Crystal & Symmetry & System & Method & Remark & Charge-state transition level (+/0) referenced to the VBM [eV] \\
\hline
Ba35PtO36 & Amm2, orthorhombic & O_Ba & ML-DD-RSH-CAM & further charges may be stable & 1.18 \\
FeNbO4 (iron(III) niobate) & I41/amd, tetragonal & H_i & ML-r²SCAN with HSE06 band edges & further charges may be stable & 3.19 \\
Y4GeO8 & Pnma & Zr on Y's site & ML-r²SCAN with HSE06 band edges & further charges may be stable & 4.33 \\
Si (silicon) & P63/mmc, hexagonal & P_Si & ML-HSE06 & further charges may be stable & 0.90 \\
ZnFe2F8 & P21/c, monoclinic & V_F & ML-DD-RSH-CAM & further charges may be stable & 6.29 \\
Mg3ZnO4 & P4/mmm, tetragonal & N_O & ML-HSE06 & further charges may be stable & 0.59 \\
Cs2RbHfOF5 & I4mm, tetragonal & V_Rb & ML-r²SCAN with HSE06 band edges & further charges may be stable & 0.81 \\
SrCa4O5 & C2/m, monoclinic & S_O & ML-HSE06 & further charges may be stable & 0.57 \\
TlHCO2 (thallium formate) & Pnna, orthorhombic & S_O & ML-DD-RSH-CAM & further charges may be stable & 1.49 \\
hilgardite-type Pb2B5O9I & - & Cr_B & ML-r²SCAN with HSE06 band edges & further charges may be stable & 1.25 \\
Li2ZnSiTe4 & I-42m, tetragonal & Al_Si & ML-r²SCAN+rVV10 with HSE06 band edges & further charges may be stable & 0.11 \\
As2Te3 (arsenic tritelluride) & Pnma, orthorhombic & As_Te & ML-r²SCAN+rVV10 with HSE06 band edges & further charges may be stable & 0.24 \\
GeSiTeSe3 & P1, triclinic & Se_Si & ML-DD-RSH-CAM & further charges may be stable & 0.72 \\
La2SnS5 & Pbam, orthorhombic & Sb_Sn & ML-HSE06 & further charges may be stable & 0.39 \\
MgHg2S3 & Imm2, orthorhombic & Al_Mg & ML-HSE06 & further charges may be stable & 1.54 \\
Al4SrSe7 & Pc, monoclinic & La_Sr & ML-r²SCAN+rVV10 with HSE06 band edges & further charges may be stable & 2.90 \\
Si2TeSe3 & Cm & Te on Se's site & ML-HSE06 & further charges may be stable & 0.01 \\
GaN & P63mc & Mn on Ga's site & ML-HSE06 & further charges may be stable & 0.91 \\
CsYMo2O8 & P-3m1, trigonal & Mo_Y & ML-r²SCAN with HSE06 band edges & further charges may be stable & 3.20 \\
GaAlSb2 & R3m, rhombohedral & Si_Al & ML-DD-RSH-CAM & further charges may be stable & 1.15 \\
C6H8MnN8O4 & Pnnm, orthorhombic & V_O & ML-HSE06 & further charges may be stable & 0.45 \\
Ba3In2P4 & C2/c, monoclinic & Cr_In & ML-HSE06 & further charges may be stable & 0.31 \\
Ca3SiO & Imma, orthorhombic & Sb_Si & ML-DD-RSH-CAM & further charges may be stable & 0.58 \\
Ba3Ti2O7 & Fmm2, orthorhombic & Nb_Ti & ML-HSE06 & further charges may be stable & 3.54 \\
Mn2GaCrS4 & P21/m, monoclinic & P_S & ML-HSE06 & further charges may be stable & 0.24 \\
Mg4N2S & Cmcm, orthorhombic & S_N & ML-HSE06 & further charges may be stable & 2.72 \\
Cd3Se2S & Cc & V on Cd's site & ML-r²SCAN+rVV10 with HSE06 band edges & further charges may be stable & 1.47 \\
CaZrO3 & Pnma & N on O's site & ML-HSE06 & further charges may be stable & 2.02 \\
CaTiSO6 & Cm, monoclinic & Sc_Ti & ML-HSE06 & further charges may be stable & 0.59 \\
Na2Li2P2RuS8 & Imma, orthorhombic & S_Na & ML-r²SCAN+rVV10 with HSE06 band edges & further charges may be stable & 0.89 \\
Al2Se3 (aluminum selenide) & I41/amd, tetragonal & Se_Al & ML-r²SCAN with HSE06 band edges & further charges may be stable & 0.67 \\
AgInGeTe4 & I-4 & P on Ge's site & ML-r²SCAN+rVV10 with HSE06 band edges & further charges may be stable & 0.83 \\